# Approximate values from a learned model for possibly hypothetical materials (not simulated directly)

## aluminum oxide (C2/m), (1 0 0) slab
an ML model of the study of adsorption in HSE06+D4 (starting from r2SCAN's structures) results
NH₃ adsorption energy (HSE06+D4): -0.75 eV

## TiIrSi (Pnma), (101) surface
ML-DFT-r2SCAN results
hydrogen adsorption energy calculated with the r²SCAN functional: -0.89 eV

## H₉IrLi₂Ni₆ (P-31m), (0001) slab
ML-DFT-r2SCAN results
sulfur adsorption energy calculated with the r²SCAN functional: -1.39 eV

## Pt₁₇Ru₇ScTi₂V₁₄ (I4mm), (1 0 5) slab
ML-RPBE results
E_ads of OH (RPBE): -1.35 eV

## Ge₄IrRh₃ (Pm), (0 1 0) slab
an ML model of the study of adsorption in HSE06+D4 (starting from r2SCAN+rVV10's structures) results
HSE06+D4 adsorption energy of hydrogen: -0.59 eV

## AlPd₅Y (P4/mmm), (1 0 4) slab
ML-RPBE results
C adsorption energy (RPBE): 2.53 eV

## AsPdSe (P2₁3), (1 1 0) slab
ML-DFT-r2SCAN results
oxygen adsorption energy calculated with the r²SCAN functional: 1.16 eV

## Mg30Ti3Mn6Cu3Ni2 (C2/m), (20-1) surface
ML-RPBE results
N adsorption energy (RPBE): -1.01 eV